Crystal & Space group & Case & Functional & Result \\
\hline
Al2AsO7Y & Cmme, #67 & at 300 kelvin & ML-r²SCAN+U & k_L (no isotope scattering) 11.0 W/(m K) \\
Ba4K4Np5S18U2 & C2/m, #12 & temperature: 300 & ML-r²SCAN+rVV10 & isotope-pure κ_ph at T = 300 K, averaged over directions (BTE, r2SCAN) 2.05 W/(m K) \\
Cu2InMgS5Sc & P21, #4 & - & ML-r2SCAN & isotope-pure κ_ph at T = 300 K, averaged over directions (BTE, r2SCAN) 2.79 W/(m K) \\
F6Fr2KMn & C2/m, #12 & at 300 kelvin & ML-r²SCAN+U & k_L (no isotope scattering) 0.81 W/(m K) \\